Output of a DFT surrogate (not calculations):

ML-r2SCAN run on In5Rh2Ba (space group Immm, No. 71) finished: formation energy = -0.50 eV/atom
ML-r2SCAN and r2SCAN+rVV10 run on Rb7O2Cl3 (space group I4/mmm, No. 139) finished: static dielectric constant = 9.9
ML-HSE06 run on Si3O3N2 (space group Pbam, No. 55) finished: predicted band gap = 6.40 eV
ML-r2SCAN run on SnIn3Ag3S8 (space group R-3m, No. 166), Ag/Sn site exchange, charge: 0 finished: energy to exchange two nearby atoms = 0.85 eV